Surrogate-model predictions

At the ML-r²SCAN+rVV10 level, Ni3Sn4(001) [C2/m]/Ni3Si(111) [Pm-3m] shows a work of separation of 2.9 J/m2.
According to ML-r²SCAN+rVV10, NbSb2(20-1) [C2/m]/SrGa4O7(100) [C2/c] (remark: this method failed a lab check: work of separation) has a work of separation of 1.12 J/m2.
According to ML-r²SCAN+rVV10, SrMg(110) [Pm-3m]/PtTe2(0001) [P-3m1] has a work of separation of 1.34 J/m2.
At the ML-r²SCAN+rVV10 level, PbI2(0001) [P63mc]/Li3Sb(111) [Fm-3m] shows a work of separation of 0.32 J/m2.
According to ML-r²SCAN+rVV10, P63/mmc PdTe(0001) on Fm-3m Na2S(111) (remark: this method failed a lab check: work of separation) has a work of separation of 0.67 J/m2.
At the ML-r²SCAN+rVV10 level, YVO4(100) [I41/amd]/Ca2GeO4(101) [Pnma] shows a work of separation of 1.24 J/m2.
At the ML-r²SCAN+rVV10 level, YB6(111) [Pm-3m]/Sm(0001) [P63/mmc] shows a work of separation of 2.5 J/m2.